Properties predicted by machine learning

Formula & Symmetry & System & Theory & Remark & Result \\
\hline
NaCa(CO3)F & P-6m2 & - & ML-HSE06 & - & clamped-ion dielectric permittivity ε(∞) 2.27 \\
a-Pb$_{0.51}$Zr$_{0.49}$O$_{1.49}$ & - & - & ML-r2SCAN with HSE06's shift & a learned potential made the glass; this method failed a lab check & predicted Tauc bandgap E$_g$ 3.11 eV \\
rhombohedral Bi$_6$SeO$_{12}$ & R$\bar{3}$ & - & ML-r2SCAN & without LO-TO splitting & highest optical phonon frequency at Γ 683 1/cm \\
orthorhombic Ca$_2$Bi$_2$O$_5$(1 0 0) surface & Pnma & from the bulk band edges & ML-HSE06 & - & ionization potential 5.53 eV \\
monoclinic BiTaF$_8$ & P2$_1$/m & - & ML-r2SCAN+rVV10 & - & m$_h$* 3.6 mₑ \\
interface of GaSb$_{0.75}$As$_{0.25}$ with In$_{0.125}$Al$_{0.0625}$Ga$_{0.8125}$As (substrate: GaAs(001)) & - & - & ML-HSE06 + SOC & this method failed a lab check & conduction band offset E$_c$(In$_{0.125}$Al$_{0.0625}$Ga$_{0.8125}$As) − E$_c$(GaAs$_{0.25}$Sb$_{0.75}$) -0.28 eV \\
Pt3AuSb8 & R-3 & - & ML-r2SCAN & - & room-temperature resistivity 29.0 μΩ cm \\
cubic NbZn$_3$ & Pm$\bar{3}$m & - & ML-r2SCAN, from the Fermi surface & - & direction-averaged plasma frequency 4.57 eV \\
WSi$_2$(110) contact to 1L-ZrS$_2$ & - & - & ML-r2SCAN+rVV10 with HSE06 band edges & this method failed a lab check & n-type SBH 0.38 eV \\
amorphous Ga12Sb12Se51Te25 & - & - & ML-r2SCAN+rVV10 & a learned potential made the glass & elastic modulus (E) 21.2 GPa \\
CdCN2(01-12) with a BaSnF6(01-12) overlayer & - & - & ML-r2SCAN+rVV10 & this method failed a lab check & work of separation (WoS) 0.45 J/m^2 \\
orthorhombic Mn$_6$RhZn$_2$ & Immm & - & ML-r2SCAN & - & predicted bandgap energy 0.00 eV \\
interface of InP$_{0.125}$As$_{0.875}$ with CdTe (substrate: Hg$_{0.5}$Zn$_{0.5}$Te(110)) & - & - & ML-HSE06 + SOC & this method failed a lab check & conduction band offset E$_c$(CdTe) − E$_c$(InAs$_{0.875}$P$_{0.125}$) 1.24 eV \\
hexagonal Sr$_2$Al$_3$Ga$_2$Ge$_2$Rh$_3$ & P6$_3$/mmc & - & ML-r2SCAN & - & predicted bandgap energy 0.00 eV \\
VB2·H2O & Pnma & - & ML-HSE06 & - & predicted bandgap energy 1.78 eV \\
interface of GaSb$_{0.4375}$As$_{0.5625}$ with In$_{0.4375}$Ga$_{0.5625}$As$_{0.8125}$P$_{0.125}$Sb$_{0.0625}$ (substrate: GaAs(001)) & - & - & ML-HSE06 + SOC & this method failed a lab check & valence band offset E$_v$(GaAs$_{0.5625}$Sb$_{0.4375}$) − E$_v$(In$_{0.4375}$Ga$_{0.5625}$As$_{0.8125}$P$_{0.125}$Sb$_{0.0625}$) 0.35 eV \\
tetragonal NbHg$_2$Zn(0 0 1) surface & P4/mmm & - & ML-r2SCAN & - & surface energy 0.88 J/m^2 \\
monoclinic B$_4$TiO$_8$ & C2/m & interstitial H & an ML model of the study of a defect (r2SCAN, against HSE06's band edges, with one trapped carrier's self-interaction removed) & further charges may be stable & ΔE$_f$ of the defect at midgap under optimal growth conditions for its formation -0.38 eV \\
orthorhombic Zr$_2$IrIn & Amm2 & - & ML-r2SCAN & - & bulk modulus B 133 GPa \\
Cd2FeNbO6 & Fm-3m & Nb vacancy, in the growth that favours it most & ML-r2SCAN with HSE06 band edges & further charges may be stable & defect formation energy E^f for a mid-gap Fermi level 4.02 eV \\
a-Se$_{0.49}$Ge$_{0.37}$Te$_{0.14}$ & - & - & ML-HSE06 & a learned potential made the glass & predicted band gap excluding tail states 1.78 eV \\
orthorhombic Nb$_4$O$_5$Hf$_3$ & Pmm2 & - & ML-r2SCAN & - & bulk modulus B 227 GPa \\
In0.25Ga0.75As/In0.125Al0.875As0.375Sb0.625 on InAs(001) & - & - & ML-HSE06 + SOC & this method failed a lab check & conduction band offset E$_c$(In$_{0.125}$Al$_{0.875}$As$_{0.375}$Sb$_{0.625}$) − E$_c$(In$_{0.25}$Ga$_{0.75}$As) 1.13 eV \\
Ag in contact with 4H-SiC(0001) & - & - & ML-r2SCAN & - & interfacial energy per unit area (γ$_{int}$) 2.07 J/m^2 \\
cubic Pd$_2$RhBi & F$\bar{4}$3m & - & ML-HSE06 & - & predicted bandgap energy 0.00 eV \\
rhombohedral ScTi$_2$CrInIrAu$_2$ & R$\bar{3}$m & - & ML-r2SCAN, from the Fermi surface & - & direction-averaged plasma frequency 2.34 eV \\
orthorhombic Ga$_2$V$_3$O$_8$(0 1 0) surface & Cmce & - & ML-r2SCAN+rVV10 & - & E$_{vac}$ − E$_F$ 5.28 eV \\
monoclinic K$_2$B$_2$Se$_7$ & C2/c & - & ML-HSE06 & - & predicted bandgap energy 2.62 eV \\
hexagonal Mg$_5$Ge(21$\bar{3}$1) surface & P$\bar{6}$2m & - & ML-r2SCAN & - & surface energy 0.64 J/m^2 \\
In0.125Ga0.875P/AlP on Al0.625Ga0.375P(110) & - & - & ML-HSE06 + SOC & this method failed a lab check & valence band offset E$_v$(In$_{0.125}$Ga$_{0.875}$P) − E$_v$(AlP) 0.66 eV \\
hexagonal Co$_6$CuNi$_8$Pt$_4$ & P$\bar{6}$m2 & - & ML-r2SCAN & - & predicted bandgap energy 0.00 eV \\
a-S$_{0.58}$Sb$_{0.21}$As$_{0.21}$ & - & - & an ML model of a learned potential & - & density (d) 3.58 g/cm³ \\